Calculated results with some random noise added

Crystal, Symmetry, Case, Method, Remark, Result
TiO2, I41/amd, "+4 state of mobile interstitial Mo, anatase", approximate HSE06, "If the spin changes on the way, to 2 unpaired electrons, the barrier in r2SCAN could be as low as 1.45 eV; If the spin changes on the way, to 2 unpaired electrons, the barrier in HSE06 could be as low as 1.45 eV", migration barrier (in all three dimensions) 1.52 eV
bulk hexagonal BN, -, Ga on interstitial sites carrying total charge +1, approximate r2SCAN, -, kinetic barrier to long-range diffusion (within the (0 0 1) plane) 0.6 eV
SiC, F-43m, "K_i in charge state +1, 3C, unpaired electrons: 2", approximate HSE06, "If the spin changes on the way, to 0 unpaired electrons, the barrier in r2SCAN could be as low as 1.42 eV; If the spin changes on the way, to 0 unpaired electrons, the barrier in HSE06 could be as low as 1.24 eV", migration barrier (in all three dimensions) 1.1 eV
HfO2, P21/c, "+1 state of the F_O–V_O complex, monoclinic", approximate r2SCAN, -, rate-limiting migration barrier (within the (1 0 0) plane) 2.53 eV
Al2O3, R-3c, "chlorine hopping via vacancies, corundum, on O's site, paired with a vacancy of O, charge +3", approximate r2SCAN, -, migration barrier (in all three dimensions) 2.15 eV